Estimated by a model fitted to DFT

[surrogate r²SCAN+rVV10] Im-3m W (110) deposited on Fm-3m Ac (111): work per unit area to separate the interface into two free surfaces = 2.97 J m-2
[surrogate r²SCAN+rVV10] R-3c Ni3C(10-14) on R-3m LiPb(10-11): work per unit area to separate the interface into two free surfaces = 2.65 J m-2
[surrogate r²SCAN+rVV10] Ta(110) on W2C(101) (ζ-Fe2N structure) (remark: this method has passed no lab check, and failed one on pairs that react): reversible work per unit area to separate the interface into two free surfaces = 5.06 J m-2
[surrogate r²SCAN+rVV10] Fm-3m HfB12(100) on Fd-3m Ca2Ta2O7(100) (remark: this method failed a lab check: work of separation): work per unit area to separate the interface into two free surfaces = 1.31 J m-2
[surrogate r²SCAN+rVV10] CuPd (110)/TiO2 (100) (rutile structure) stack (remark: this method failed a lab check: a work of adhesion's change between two substrates): reversible work per unit area to separate the interface into two free surfaces = 0.77 J m-2
[surrogate r²SCAN+rVV10] Pm-3m Ti3AlC (110) deposited on I4/mcm SrS2 (112) (remark: this method failed a lab check: work of separation): work per unit area to separate the interface into two free surfaces = 3.57 J m-2
[surrogate r²SCAN+rVV10] P21/m HfSe3(001) on Pnma MgB4(001): work per unit area to separate the interface into two free surfaces = 1.16 J m-2
[surrogate r²SCAN+rVV10] Fm-3m Ir2P (100) deposited on I-42d CuGaS2 (110) (remark: this method failed a lab check: work of separation): work per unit area to separate the interface into two free surfaces = 2.09 J m-2